Estimates, from a fitted model

# ML-estimated atomic volume [Å³ per atom]; ML-estimated enthalpy of formation ΔH_f [eV per atom]; ML-estimated thermal conductivity [W m⁻¹ K⁻¹]; ML-estimated highest zone-centre phonon frequency [meV]
NdNb3Si3NIO13 = 14.6 -2.85 2.05 153
H7C7RuBr5 (space group P-1) = 15.8 -0.12 2.21 394
VNi0.06Co1.94Sn = 13.5 -0.16 12.4 30.4
H16Ir3C6Cl6O14 = 12.6 -0.84 1.68 442
K2SH6C2SeO13 = 11.9 -1.37 0.94 342
Ca2In5H2S10Cl = 21 -1.04 1.06 129
SmC6Cl9 = 23 -0.69 1.13 167
Na2Nd2B2TeO10 = 12.5 -2.68 1.78 144
Ba14In4Br2N7 = 30 -0.87 0.68 45.7
ErFe4Ca3O12 = 11.0 -2.45 2.87 82.3
Ga3FeSiBO9 = 11.1 -2.39 3.20 151
Ce3MoSb5 = 27 -0.92 1.47 27.2
Y2Fe12P7 = 12.6 -0.69 3.46 55.1
CuOsP (space group Pnma) = 13.1 -0.21 10.8 54.8
Ni2BiBAs2O10 = 11.4 -1.60 2.32 132
Sr3WCl2O5 = 18.4 -2.91 1.45 110